These calculated values have been blurred a little, so none is exact.

In approximate hybrid DFT (HSE06), the (0/-2) charge transition level below the CBM associated with a complex of substitutional magnesium on the aluminum site and interstitial hydrogen (Mg_Al–Hᵢ) in rhombohedral lanthanum aluminium oxide (R3̄c) is about 1.1 eV.
Entry for P63/mmc Al5C3N(0001) on Cmcm InVO4(010): approximate r²SCAN+rVV10 work of interfacial separation = about 1.50 J/m2.
Here the metastable (-1/-2) charge transition level above the VBM for a complex of substitutional fluorine on the oxygen site and substitutional nitrogen on the oxygen site (F_O–N_O) in C-type yttrium sesquioxide is given by approximate hybrid DFT (HSE06) as about 4.8 eV.
System: a complex of substitutional fluorine on the oxygen site and an oxygen vacancy defect (F_O–Vac_O) in ZnO (zinc monoxide); functional: approximate hybrid DFT (HSE06); metastable (+2/+1) charge transition level below the CBM: 1.9 eV.
The approximate hybrid DFT (HSE06) number for the binding energy for neutral defects (positive = bound) of a complex of substitutional magnesium on the boron site and a nitrogen vacancy defect (Mg_B–Vac_N) in h-boron nitride (P6₃/mmc) is about 6.32 eV.
